1. film of hexagonal LaCu2 (0001) on wurtzite-derived Mg2PN3 (100): ML-r2SCAN+rVV10 interface dipole 1.64 eV
2. P-3m1 ZrS2(0001) on P42/mnm SnO2(110): ML-r2SCAN+rVV10 interface dipole -0.28 eV